Estimated by a model fitted to DFT

monoclinic LaNbO4(010)/M'-GdTaO4(001) was studied in ML-r2SCAN+rVV10, where its work of separation W_sep equals 2.23 J m-2.

Within ML-r2SCAN+rVV10, cubic ScPtSb(110)/tetragonal YPO4(100) is found to have a work of separation W_sep of 1.33 J m-2.

fcc Ag(110)/tetragonal ZrAl3(001) was studied in ML-r2SCAN+rVV10, where its work of separation W_sep equals 2.37 J m-2.

fcc Ag(100)/fcc Al(110) was studied in ML-r2SCAN+rVV10, where its work of separation W_sep equals 1.86 J m-2.

Within ML-r2SCAN+rVV10, Pnma GeS(001) on Pnnm RuSb2(110) is found to have a work of separation W_sep of 0.46 J m-2.

trigonal Ta2C(0001)/hexagonal Y5Ge3(0001) was studied in ML-r2SCAN+rVV10, where its work of separation W_sep equals 3.38 J m-2.

Within ML-r2SCAN+rVV10, SrO(001) covered by Bi(0001) (remark: this method failed a lab check: a work of adhesion's change between two substrates) is found to have a work of separation W_sep of 0.39 J m-2.

Within ML-r2SCAN+rVV10, orthorhombic Ca2SnO4(010)/cubic Tl2PtCl6(111) is found to have a work of separation W_sep of 0.73 J m-2.

Within ML-r2SCAN+rVV10, Fm-3m ThN(100) on R-3m Ge4As2Te7(0001) (remark: this method failed a lab check: work of separation) is found to have a work of separation W_sep of 1.56 J m-2.

Within ML-r2SCAN+rVV10, NaCl(110) covered by Al3Sc(111) (remark: this method failed a lab check: a work of adhesion's change between two substrates) is found to have a work of separation W_sep of 0.44 J m-2.

Within ML-r2SCAN+rVV10, TiSi2(010) (Cmcm)/rhombohedral InF3(10-14) (remark: this method failed a lab check: work of separation) is found to have a work of separation W_sep of 2.1 J m-2.

Within ML-r2SCAN+rVV10, rhombohedral CdCl2(0001)/tetragonal CdSiAs2(110) is found to have a work of separation W_sep of 0.18 J m-2.

Within ML-r2SCAN+rVV10, hexagonal Ti(0001)/cubic ZnS(110) (remark: this method failed a lab check: work of separation) is found to have a work of separation W_sep of 2.66 J m-2.

Within ML-r2SCAN+rVV10, CsCl-type NdHg(100)/cubic BaSe(100) (remark: this method failed a lab check: work of separation) is found to have a work of separation W_sep of 0.85 J m-2.

cubic PbS(100)/tetragonal RbN3(112) was studied in ML-r2SCAN+rVV10, where its work of separation W_sep equals 0.27 J m-2.

Within ML-r2SCAN+rVV10, hexagonal YGa2(0001)/fcc Rh(110) is found to have a work of separation W_sep of 4.1 J m-2.

Within ML-r2SCAN+rVV10, hexagonal ZrB2(10-11)/cubic ScB12(111) is found to have a work of separation W_sep of 4.75 J m-2.

hexagonal Nb3Se4(11-20)/CsCl-type TbZn(100) was studied in ML-r2SCAN+rVV10, where its work of separation W_sep equals 2.26 J m-2.

Within ML-r2SCAN+rVV10, LiGaO2(100) covered by Re(0001) (remark: this method failed a lab check: a work of adhesion's change between two substrates) is found to have a work of separation W_sep of 1.97 J m-2.

rock-salt MgO(100)/rutile CoF2(110) was studied in ML-r2SCAN+rVV10, where its work of separation W_sep equals 0.96 J m-2.

Within ML-r2SCAN+rVV10, oP10-CrB4(101)/cubic LuMg(110) is found to have a work of separation W_sep of 3.33 J m-2.

Pm-3m CoGa(110) on Cmc21 Bi2SiO5(100) was studied in ML-r2SCAN+rVV10 (remark: this method failed a lab check: work of separation), where its work of separation W_sep equals 1.23 J m-2.

Within ML-r2SCAN+rVV10, tetragonal SnO2(100)/tetragonal AgTaF6(001) is found to have a work of separation W_sep of 0.5 J m-2.

Within ML-r2SCAN+rVV10, orthorhombic YSi(010)/cubic Ir(110) is found to have a work of separation W_sep of 4.83 J m-2.

hexagonal TiB2(10-11)/tetragonal CdSnAs2(101) was studied in ML-r2SCAN+rVV10 (remark: this method failed a lab check: work of separation), where its work of separation W_sep equals 1.26 J m-2.

rhombohedral Bi(0001)/monoclinic Co2Al9(101) was studied in ML-r2SCAN+rVV10, where its work of separation W_sep equals 1.19 J m-2.

Within ML-r2SCAN+rVV10, orthorhombic CrB(021)/γ′-Cu3Al(100) is found to have a work of separation W_sep of 4.17 J m-2.

R32 Ni3Se2(01-12) on F-43m ZnTe(100) was studied in ML-r2SCAN+rVV10 (remark: this method failed a lab check: work of separation), where its work of separation W_sep equals 1.15 J m-2.

Within ML-r2SCAN+rVV10, hexagonal Mo2GaC(10-12)/bcc Na(110) is found to have a work of separation W_sep of 1.34 J m-2.

Within ML-r2SCAN+rVV10, monoclinic HfTe3(001)/tetragonal CuAlS2(101) (remark: this method failed a lab check: work of separation) is found to have a work of separation W_sep of 0.33 J m-2.

Within ML-r2SCAN+rVV10, Pm-3m YZn(100) on P63/mmc Ru(0001) is found to have a work of separation W_sep of 3.77 J m-2.

cubic SrTe(100)/rock-salt KF(100) was studied in ML-r2SCAN+rVV10, where its work of separation W_sep equals 0.33 J m-2.